Estimated by a model fitted to DFT

## Im3̄m K (100) on top of I4/mmm TiAl₃ (001)
surrogate r2SCAN+rVV10 results
separation work: 0.93 J/m²

## P6/mmm HfB2(10-11) on Fd-3m LaPt2(110)
surrogate r2SCAN+rVV10 results
separation work: 3.28 J/m²

## Fd-3m LaNi2(100) on R3m MoS2(0001)
surrogate r2SCAN+rVV10 results
remark: this method failed a lab check: work of separation
separation work: 1.37 J/m²

## Im-3m W(110) on C2/m Hf2Te(001)
surrogate r2SCAN+rVV10 results
separation work: 2.49 J/m²

## Fm3̄m Pt (111) on top of I4̄2m Cu₂CdGeTe₄ (110)
surrogate r2SCAN+rVV10 results
remark: this method failed a lab check: work of separation
separation work: 2 J/m²

## P42/mnm GeO2(100) on P-3m1 Nd2O3(01-11)
surrogate r2SCAN+rVV10 results
separation work: 1.5 J/m²

## P6₃/mmc Pm (0001) on top of P4₂/nmc HfO₂ (101)
surrogate r2SCAN+rVV10 results
remark: this method failed a lab check: work of separation
separation work: 1.9 J/m²

## P6̄m2 WN (101̄2) on top of P6̄m2 MoP (0001)
surrogate r2SCAN+rVV10 results
separation work: 5.8 J/m²

## C2/m TaSb₂ (201̄) on top of I4/mcm W₂B (101)
surrogate r2SCAN+rVV10 results
separation work: 2.81 J/m²

## Pm3̄n Nb₃Sn (110) on top of Pm3̄m CsAu (110)
surrogate r2SCAN+rVV10 results
remark: this method failed a lab check: work of separation
separation work: 1.54 J/m²

## Pm3̄m ErMg (110) on top of P2₁/c MoO₂ (100)
surrogate r2SCAN+rVV10 results
separation work: 3.38 J/m²

## Fm3̄m Ir₂P (100) on top of Fd3̄m MgCu₂ (100)
surrogate r2SCAN+rVV10 results
separation work: 3.73 J/m²

## P21/m TaSe3(10-2) on Fm-3m RbBr(100)
surrogate r2SCAN+rVV10 results
remark: this method failed a lab check: work of separation
separation work: 0.21 J/m²

## P6₃/mmc Ti (101̄0) on top of Fm3̄m TiC (100)
surrogate r2SCAN+rVV10 results
separation work: 4.06 J/m²

## I4/mcm Hf2Si(101) on Pnnm OsSb2(010)
surrogate r2SCAN+rVV10 results
remark: this method failed a lab check: work of separation
separation work: 2.49 J/m²

## Fm-3m ZrN(100) on Fm-3m Rb2S(111)
surrogate r2SCAN+rVV10 results
remark: this method failed a lab check: work of separation
separation work: 0.36 J/m²

## I4₁/a CaWO₄ (001) on top of R3̄m SnSb₂Te₄ (0001)
surrogate r2SCAN+rVV10 results
separation work: 0.26 J/m²

## P6₃/mmc MnSb (101̄1) on top of Pbam Pb₃O₄ (100)
surrogate r2SCAN+rVV10 results
remark: this method failed a lab check: work of separation
separation work: 1.63 J/m²

## P6₃/mmc Ti₂AlC (0001) on top of Fd3̄m ScNi₂ (111)
surrogate r2SCAN+rVV10 results
separation work: 4.61 J/m²

## Fm-3m ZrN(100) on P4132 Nb3Al2C(100)
surrogate r2SCAN+rVV10 results
separation work: 3.22 J/m²

## R-3m Ge4As2Te7(0001) on Fm-3m Cs2TeCl6(111)
surrogate r2SCAN+rVV10 results
separation work: 0.21 J/m²

## I4̄3d Bi₄Ge₃O₁₂ (110) on top of Ia3̄ Lu₂O₃ (110)
surrogate r2SCAN+rVV10 results
separation work: 2.06 J/m²

## Pm3̄m Sc₃InN (110) on top of Aem2 Ta₃S₂ (010)
surrogate r2SCAN+rVV10 results
separation work: 1.73 J/m²

## Fm-3m SrSe(100) on Cmcm CsCuO(100)
surrogate r2SCAN+rVV10 results
separation work: 0.56 J/m²